Estimates from a network trained on simulations for known or invented materials:

compound  space group  method  result
Lu2 O14 Sn1 W3  P-1, triclinic  ML-r2SCAN shifted to the HSE06 gap  ideal PCE at 0.5 μm absorber thickness (direct transitions only) 0 %
In1 Nb2 Ni10 Pt2 Zn3  F-43m, cubic  ML-r²SCAN  interband part of Im ε(ω) at a photon energy of 0.75 eV 66
La8Hf4TiGa3  Fm-3m  ML-r²SCAN  interband part of Im ε(ω) at a photon energy of 5 eV 6.2
P1 S3 Sc4  P6<sub>3</sub>/mmc, hexagonal  ML-r²SCAN  absorption cross section per unit volume of a small sphere in water from 400 to 700 nm 29 μm²/μm³